Within ML-r²SCAN, Y4Pt3Cu (space group Pm) is found to have a DOS at the Fermi level of 0.62 per eV per atom.

Within ML-r2SCAN shifted to the HSE06 gap, ordered Ba$_{2.625}$Ca$_{0.375}$SeO$_{6}$ (space group P$\bar{1}$) is found to have a refractive index for 589 nm light polarised parallel to the c-axis of 1.93.

Bi$_{3}$Rh$_{12}$La (space group P4/mmm) was studied in ML-r²SCAN, where its ρ × λ (worst axis) equals 32.0 ×10⁻¹⁶ Ω m².

ReBi$_{2}$Tl$_{2}$O$_{6}$ (space group P$\bar{3}$) was studied in ML-r2SCAN + spin-orbit coupling, where its SOC-induced spin-splitting parameter α (conduction band) equals 0.0000 eV Å.

Ba2CrO4 (space group P21/c) was studied in ML-r2SCAN+U, where its F$_{vib}$(200 K) equals 31.5 meV/atom.

Sc$_{6}$Rb$_{4}$CCl$_{13}$ (space group I4$_{1}$/amd) was studied in ML-r2SCAN+rVV10, where its DOS at the Fermi level equals 0.306 per eV per atom.

RaCa2Mg3 (space group P4/mmm) was studied in ML-r²SCAN, where its Debye temperature equals 207 K.

Within ML-r2SCAN+rVV10, ZnTe$_{2}$ (space group R3m) is found to have a specific isochoric heat capacity c$_{v}$ at T = 298 K of 0.229 J/(g K).

VCo2P (space group Pnma) was studied in ML-r²SCAN, where its ρ × λ (worst axis) equals 73 ×10⁻¹⁶ Ω m².

Ir$_{4}$Ca$_{3}$Ge$_{13}$ (space group Pm$\bar{3}$n) was studied in ML-r²SCAN, where its modulus of elasticity in tension equals 153 GPa.

Within ML-r²SCAN, Pd$_{15}$MgSb$_{4}$ (space group P4/mmm) is found to have a mass density of 10.9 g cm⁻³.

SnAl$_{2}$V$_{4}$N (space group P$\bar{3}$m1) was studied in ML-r²SCAN, where its L* equals 75.5.

Hf$_{3}$Ba$_{2}$S$_{8}$ (space group C2/m) (at T = 300 K) was studied in ML-r2SCAN+rVV10, where its κ$_{lat}$ (c axis) equals 3.46 W/(m K).

BiTl$_{3}$Sb$_{2}$Se$_{6}$ (space group C2/m) was studied in ML-r2SCAN + spin-orbit coupling, where its valence-band spin-splitting energy equals 0.00 meV.

a MgAu(111)/AlGaAs$_{2}$(100) [zincblende (110)] Schottky contact was studied in ML-r2SCAN+rVV10 with HSE06 band edges (remark: this method failed a lab check), where its p-type Schottky barrier equals 0.69 eV.

Within ML-r2SCAN+rVV10, Zn3GaBi2 (space group C2/m) is found to have a stiffness coefficient c$_{13}$ of 34 GPa.